Task: estimate the ML model of the study of a defect (r2SCAN, against HSE06's band edges) result for a copper atom occupying an iridium lattice site in LaSe₂IrO₉ in C2/c (remark: further charges may be stable).
Answer: defect formation energy at mid-gap under the most favorable growth conditions -0.14 eV

Q: What does ML-r²SCAN give for amorphous Al₂₁.₆Y₁₈.₄O₆₀ (remark: a learned potential made the glass)?
A: The static relative permittivity εr is 13.2.

Q: What does ML-HSE06 with spin–orbit coupling give for the In₀.₃₇₅Ga₀.₆₂₅P₀.₅Sb₀.₅–InP heterointerface (substrate: InP(001)) (remark: this method failed a lab check)?
A: The Ec(InP) - Ec(In₀.₃₇₅Ga₀.₆₂₅P₀.₅Sb₀.₅) is -0.25 eV.

Task: estimate the ML-r²SCAN result for the (001) face of LaYCo₄ in Pmmm.
Answer: vacuum work function 2.40 eV

Q: What does ML-r2SCAN+rVV10 give for HfSiS(001) [P4/nmm]/AgIn₅Se₈(001) [P4̄2m] (remark: this method failed a lab check)?
A: The interface separation energy is 0.33 J/m2.

Task: estimate the ML-r²SCAN result for the (100) face of K₆Mo₂O₉ in Fm3̄m (from the bulk band edges).
Answer: ionization potential 3.98 eV

Q: What does ML-r2SCAN with HSE06 band edges give for an interstitial hydrogen atom in Sr₂MgWO₆ in I4/m (remark: further charges may be stable)?
A: The (0/+) charge transition level above the VBM is 3.74 eV.

Q: What does ML-r²SCAN give for the (111) surface of Li5GeP3 in C2/c?
A: The H adsorption energy (r2SCAN) is -0.10 eV.

Task: estimate the ML model of the study of adsorption in HSE06+D4 (starting from r2SCAN+rVV10's structures) result for the (001) face of SrMg₂Pd₂ in I4/mmm.
Answer: energy of adsorption of carbon from D4-corrected HSE06 3.59 eV

Q: What does ML-r2SCAN+rVV10 give for Ba₃PS in P2₁/m?
A: The plasma energy ħω_p is 0.79 eV.

Q: What does ML-r²SCAN give for the B–Si antisite pair in Ba₃Si₂B₆O₁₆ in P1̄ (charge: 0)?
A: The formation energy of a pair of neighbouring anti-site defects is 0.81 eV.

Q: What does ML-r2SCAN with hybrid band edges give for amorphous Y0.7Zr0.3O1.41N0.16 on GaN (remark: a learned potential made the glass; this method failed a lab check)?
A: The CBO (Y₀.₇Zr₀.₃O₁.₄₁N₀.₁₆ relative to GaN) is 1.35 eV.

Q: What does ML-r²SCAN give for a single chromium impurity atom in Rh?
A: The solution enthalpy referenced to the pure solute element is -0.57 eV.

Task: estimate the ML-r2SCAN+rVV10 with HSE06 band edges result for a BaHfN₂(001) [P4/nmm]/ZrO₂(100) [Pca2₁] heterostructure.
Answer: Ev(BaHfN₂) - Ev(ZrO₂) 3.82 eV

Q: What does ML-HSE06 give for amorphous Si₂₉.₉Y₄.₁O₆₆ (remark: a learned potential made the glass)?
A: The estimated electronic band gap taking tail states into account is 6.11 eV.

Q: What does ML-r2SCAN+rVV10 with HSE06 band edges give for a CeO₂(110) [Fm3̄m]/ScAl₃N₄(010) [Cm] [wurtzite (11-20)] heterostructure?
A: The Ev(CeO₂) - Ev(ScAl₃N₄) is -1.31 eV.

Task: estimate the ML-r2SCAN+rVV10 result for Ba₂FeCoCu₂O₆ in P1̄.
Answer: κL (avg., isotopically pure, 300 K, r2SCAN-BTE) 2.75 W/(m K)

Q: What does ML-r2SCAN+rVV10 with HSE06 band edges give for N on Te's site in Cu2CdSnTe4 in I-42m (in the growth that favours it most) (remark: further charges may be stable)?
A: The formation energy ΔEf with the Fermi level at the center of the bandgap is 2.99 eV.

Q: What does ML-r2SCAN+rVV10 with HSE06 band edges give for a CuCrO₂(11̄02) [R3̄m]/HfSe₂(0001) [P3̄m1] heterostructure?
A: The Ev(CuCrO₂) - Ev(HfSe₂) is -0.34 eV.

Q: What does ML-r²SCAN give for a neutral germanium vacancy defect in Ge₂Si in Imma (Ge-rich conditions)?
A: The defect formation enthalpy ΔHf is 3.02 eV.

Task: estimate the ML-RPBE result for the (301̄) face of Pd₈Bi₂Se in C2/m.
Answer: DFT-RPBE COOH adsorption energy -0.33 eV

Q: What does ML-HSE06 with spin–orbit coupling give for the Ga₀.₅Al₀.₅As–Al₀.₅In₀.₅P heterointerface (substrate: In₀.₈₁₂₅Ga₀.₁₈₇₅P(001)) (remark: this method failed a lab check)?
A: The Ec(In₀.₅Al₀.₅P) - Ec(Al₀.₅Ga₀.₅As) is -0.17 eV.

Task: estimate the ML-r2SCAN+rVV10 result for P-3m1 TiTe2(0001) on I-4 InPS4(100) (remark: this method failed a lab check).
Answer: interface separation energy 0.15 J/m2

Task: estimate the ML-HSE06 with spin–orbit coupling result for the CdTe₀.₂₅Se₀.₇₅–Hg₀.₄₃₇₅Zn₀.₀₆₂₅Mg₀.₅Se₀.₃₁₂₅Te₀.₆₈₇₅ heterointerface (substrate: CdS₀.₅Te₀.₅(001)) (remark: this method failed a lab check).
Answer: Ev(CdSe₀.₇₅Te₀.₂₅) - Ev(Hg₀.₄₃₇₅Zn₀.₀₆₂₅Mg₀.₅Se₀.₃₁₂₅Te₀.₆₈₇₅) -0.23 eV